Surrogate-model predictions (not simulated directly).

[ML-r2SCAN+rVV10 with HSE06 band edges] barium yttrium copper telluride BaYCuTe3 [Cmcm, No. 63], Mg_Cu (remark: further charges may be stable): charge-state transition level (+1/0) referenced to the VBM = 1.1 eV
[ML-HSE] Al2GeSe4 [Cccm, No. 66], V_Al (remark: further charges may be stable): charge-state transition level (+1/0) referenced to the VBM = 0.5 eV
[ML-DD-RSH-CAM] Ra(OH)Br [Pnma], Br vacancy (remark: further charges may be stable): charge-state transition level (+1/0) referenced to the VBM = 5.8 eV
[ML-r2SCAN with HSE06 band edges] yttrium tungsten oxide Y2WO6 [Pmn21, No. 31], V_W (remark: further charges may be stable): charge-state transition level (+1/0) referenced to the VBM = 1.5 eV
[ML-HSE] Li3GaSiO5 [Pna21], O vacancy (remark: further charges may be stable): charge-state transition level (+1/0) referenced to the VBM = 2.8 eV
[ML-r2SCAN with HSE06 band edges] GdIn3O6 [C2], interstitial H (remark: further charges may be stable): charge-state transition level (+1/0) referenced to the VBM = 3.0 eV
[ML-HSE] YSbO4 [C2/c, No. 15], C_O (remark: further charges may be stable): charge-state transition level (+1/0) referenced to the VBM = 3.2 eV
[ML-r2SCAN with HSE06 band edges] lithium lead oxide Li2PbO2 [C2/c, No. 15], O_i (remark: further charges may be stable): charge-state transition level (+1/0) referenced to the VBM = 0.5 eV
[ML-r2SCAN+rVV10 with HSE06 band edges] mercury titanium sulfide Hg2TiS4 [Fddd, No. 70], S_i (remark: further charges may be stable): charge-state transition level (+1/0) referenced to the VBM = 0.6 eV
[ML-r2SCAN with HSE06 band edges] calcium vanadium oxide CaV2O6 [C2/m, No. 12], La_Ca (remark: further charges may be stable): charge-state transition level (+1/0) referenced to the VBM = 3.5 eV
[ML-r2SCAN with HSE06 band edges] YVO4 [Cmcm], interstitial H (remark: further charges may be stable): charge-state transition level (+1/0) referenced to the VBM = 3.5 eV
[ML-HSE] Cu2CdGeS4 [Pmn21, No. 31], Mg_Cu (remark: further charges may be stable): charge-state transition level (+1/0) referenced to the VBM = 1.7 eV